Machine-learning estimates, not calculations

ML-predicted r²SCAN gives diffusion of interstitial carbon in corundum aluminium oxide (net charge 0) a migration barrier of 2.48 eV.

surrogate HSE06 predicts that the cobalt-tin pair (Coᵢ–Sn_Ga) in monoclinic gallia (remark: shallow levels aren't counted) has a transition level above valence band (+2/0) of 4.13 eV.

estimated HSE06 predicts that the titanium-nickel pair (Ti_Hf–Ni_Hf) in o-hafnium dioxide in Pca2₁ has a binding energy (positive if they attract) (Ni_Hf(0) + Ti_Hf(0) → Ni_Hf–Ti_Hf(0)) of 0.29 eV.

surrogate r²SCAN gives diffusion of interstitial sulfur in 3C-silicon carbide (singly positive) a migration barrier of 1.84 eV.

ML-HSE06 gives the chromium-tantalum pair (Crᵢ–Ta_Al) in 2H-aluminum nitride a binding energy (positive if they attract) (Fermi level at the valence band's top) of -2.3 eV.

surrogate HSE06 predicts that the copper-beryllium pair (Cuᵢ–Be_Ga) in hexagonal gallium(III) nitride has a binding energy (positive if they attract) (Fermi level at the conduction band's bottom) of 1.28 eV.

ML-HSE06 gives the nitrogen-fluorine pair (Nᵢ–F_O) in HZO (HfZrO₄) in Pc (alloy in an ordered configuration) a binding energy (positive if they attract) (F_O(0) + N_i(-1) → F_O–N_i(-1)) of 0.71 eV.

ML-estimated HSE06 gives the nickel-hydrogen pair (Niᵢ–Hᵢ) in monoclinic zirconium oxide a binding energy (positive if they attract) (H_i(-1) + Ni_i(0) → H_i–Ni_i(-1)) of 0.45 eV.

ML-HSE06 gives As on N's site next to C on N's site in h-BN in P63/mmc a binding energy (positive if they attract) (As_N(0) + C_N(0) → As_N–C_N(0)) of 0.54 eV.

surrogate HSE06 gives Ga on C's site next to interstitial O in C in Fd-3m (remark: shallow levels aren't counted) a transition level above valence band (0/-1) of 2.07 eV.

ML-HSE06 predicts that Fe on Zn's site next to I on O's site in wurtzite ZnO in P63mc (remark: shallow levels aren't counted) has a transition level above valence band (+2/+1) of 1.07 eV.

ML-HSE06 gives the rhenium-bromine pair (Re_Si–Br_O) in hafnon (hafnium orthosilicate) (remark: shallow levels aren't counted) a transition level below conduction band (+3/+2) of 4.93 eV.

ML-estimated HSE06 predicts that the nickel-chlorine pair (Ni_Ga–Cl_As) in zinc-blende gallium(III) arsenide in F-43m (remark: shallow levels aren't counted) has a transition level above valence band (+1/-1) of 1.23 eV.